{"compound": "cubic Co2ScF6", "space_group": "Fm-3m, no. 225", "method": "ML-DFT-HSE06", "predicted Eg [eV]": 4.77}
{"compound": "triclinic Zn2C8O8N12H20BrI3", "space_group": "P1, no. 1", "method": "ML-HSE06+D3", "predicted Eg [eV]": 4.85}
{"compound": "tetragonal Ag6Ge4Si4BP13", "space_group": "I-4, no. 82", "method": "ML-DFT-HSE06", "predicted Eg [eV]": 1.14}
{"compound": "NaZnCrSe3", "space_group": "Cm", "method": "ML-DFT-HSE06", "predicted Eg [eV]": 1.36}
{"compound": "tetragonal RbAgGeS3", "space_group": "P4cc, no. 103", "method": "ML-DFT-HSE06", "predicted Eg [eV]": 2.68}
{"compound": "monoclinic MnZr2O6", "space_group": "C2/m, no. 12", "method": "ML-DFT-HSE06", "predicted Eg [eV]": 2.88}
{"compound": "orthorhombic Hf3AlC", "space_group": "Cmcm, no. 63", "method": "ML-DFT-HSE06", "predicted Eg [eV]": 0.00}
{"compound": "monoclinic Na2AlSn(PO4)3", "space_group": "Cc, no. 9", "method": "ML-PBE0", "predicted Eg [eV]": 6.65}
{"compound": "orthorhombic SnPAsO5", "space_group": "Pmn21, no. 31", "method": "ML-DFT-HSE06", "predicted Eg [eV]": 4.71}
{"compound": "rhombohedral BaGa2P2O7", "space_group": "R32, no. 155", "method": "ML-DFT-HSE06", "predicted Eg [eV]": 5.66}
{"compound": "monoclinic RbNa(OH)2", "space_group": "C2/c, no. 15", "method": "ML-DFT-HSE06", "predicted Eg [eV]": 5.34}
{"compound": "orthorhombic SrPbZrTiO6", "space_group": "Imm2, no. 44", "method": "ML-DD-RSH-CAM with spin-orbit coupling", "predicted Eg [eV]": 4.22}
{"compound": "monoclinic C10H10Ag3N3O12S2", "space_group": "Pc, no. 7", "method": "ML-DFT-HSE06", "predicted Eg [eV]": 3.68}
{"compound": "rhombohedral KBe2ScF8", "space_group": "R-3, no. 148", "method": "ML-DFT-HSE06", "predicted Eg [eV]": 9.08}
{"compound": "triclinic SrSi7P10", "space_group": "P1, no. 1", "method": "ML-DD-RSH-CAM with spin-orbit coupling", "predicted Eg [eV]": 1.32}
{"compound": "triclinic C13H11N3O", "space_group": "P-1, no. 2", "method": "ML-DFT-HSE06", "predicted Eg [eV]": 3.43}
{"compound": "ZrMnYAl", "space_group": "F-43m", "method": "ML-DFT-HSE06", "predicted Eg [eV]": 0.00}
{"compound": "trigonal TlAgTiF6", "space_group": "P3, no. 143", "method": "ML-DFT-HSE06", "predicted Eg [eV]": 4.73}
{"compound": "orthorhombic Sr3La2N4", "space_group": "Pnna, no. 52", "method": "ML-DD-RSH-CAM with spin-orbit coupling", "predicted Eg [eV]": 1.92}
{"compound": "orthorhombic Cs2TlCoBr6", "space_group": "Immm, no. 71", "method": "ML-DFT-HSE06", "predicted Eg [eV]": 0.89}
{"compound": "AgAlGeO4", "space_group": "R3c", "method": "ML-DFT-HSE06", "predicted Eg [eV]": 3.89}
{"compound": "cubic NaSrYWO6", "space_group": "F-43m, no. 216", "method": "ML-DFT-HSE06", "predicted Eg [eV]": 3.95}
{"compound": "RbThTe2", "space_group": "P63/mmc", "method": "ML-DFT-HSE06", "predicted Eg [eV]": 0.00}
{"compound": "Rb2BiAsTe4", "space_group": "R-3", "method": "ML-DFT-HSE06", "predicted Eg [eV]": 1.54}